Estimated by a model fitted to DFT

Crystal & Functional & Remark & Result \\
\hline
Fm-3m Al(111) on Immm LiC(101) & estimated r²SCAN+rVV10 & this method failed a lab check: work of separation & separation work 0.4 J m⁻² \\
Imma Ca$_{3}$GeO(110) grown on Fm-3m CeO$_{2}$(111) & estimated r²SCAN+rVV10 & - & separation work 1.8 J m⁻² \\
R-3 CrGeTe$_{3}$(0001) grown on P6$_{3}$/mmc WSe$_{2}$(0001) & estimated r²SCAN+rVV10 & - & separation work 0.3 J m⁻² \\
Fm-3m TiN(100) grown on F-43m LuNiSb(110) & estimated r²SCAN+rVV10 & this method failed a lab check: work of separation & separation work 1.5 J m⁻² \\
R-3m NaScO2(0001) on Fm-3m Be2C(111) & estimated r²SCAN+rVV10 & - & separation work 0.4 J m⁻² \\
Be(0001) bonded to B-terminated ScB$_{2}$(11−21) & estimated r²SCAN+rVV10 & this method has passed no lab check, and failed one on pairs that react & ideal work of separation (W$_{sep}$) 3.7 J m⁻² \\
Fd-3m Si(100) on Fm-3m KF(100) & estimated r²SCAN+rVV10 & - & separation work 0.4 J m⁻² \\
I4/mmm Gd2BiO2(001) on Fd-3m Fe3O4(110) & estimated r²SCAN+rVV10 & - & separation work 2.9 J m⁻² \\
Fm-3m PtSn$_{2}$(110) grown on C2/m TiO(001) & estimated r²SCAN+rVV10 & - & separation work 1.8 J m⁻² \\
I4/mmm Dy$_{2}$O$_{2}$Te(101) grown on R-3m NaInS$_{2}$(10-11) & estimated r²SCAN+rVV10 & - & separation work 0.9 J m⁻² \\
Pm-3m VIr$_{3}$(100) grown on Ibam Na$_{3}$AgO$_{2}$(001) & estimated r²SCAN+rVV10 & this method failed a lab check: work of separation & separation work 2 J m⁻² \\
Pnma BaH2(001) on Fm-3m GeTe(100) & estimated r²SCAN+rVV10 & - & separation work 0.6 J m⁻² \\
I4/mcm Mo5Si3(110) on Pm-3m ScPd3(110) & estimated r²SCAN+rVV10 & - & separation work 3.8 J m⁻² \\
P4/mbm V$_{3}$B$_{2}$(110) grown on Fd-3m NdMg$_{2}$(111) & estimated r²SCAN+rVV10 & - & separation work 3.4 J m⁻² \\
V(110) bonded to Ta$_{2}$C(0001) & estimated r²SCAN+rVV10 & this method has passed no lab check, and failed one on pairs that react & ideal work of separation (W$_{sep}$) 5.5 J m⁻² \\
Pnma GdScO$_{3}$(100) grown on P6$_{3}$mc GaN(11-20) & estimated r²SCAN+rVV10 & - & separation work 1.7 J m⁻² \\